Machine-learning estimates, not calculations

compound; method; remark; work of separation [J/m²]
hexagonal NbN(10-12)/InSe(0001) [P-6m2] interface; ML-r2SCAN+rVV10; this method failed a lab check: work of separation; 2.03
R3m RbIO3(11-20) on P-3m1 CaCd2P2(0001); ML-r2SCAN+rVV10; -; 0.52
Pm-3m LaZn(100) on I4/mcm W2B(211); ML-r2SCAN+rVV10; -; 3.64
Pmmn Cu3Sn(001) on P4/nmm PbBrF(001); ML-r2SCAN+rVV10; this method failed a lab check: work of separation; 0.26
fcc Ag(110)/C49 ZrSi2(010) interface; ML-r2SCAN+rVV10; -; 2.17
tetragonal SnO2(100)/rhombohedral IrF3(10-11) interface; ML-r2SCAN+rVV10; -; 0.81
antifluorite Be2C(111)/c-BN(100) interface; ML-r2SCAN+rVV10; -; 3.18
delafossite PtCoO2(11-20)/tetragonal Hf2Si(001) interface; ML-r2SCAN+rVV10; -; 4.87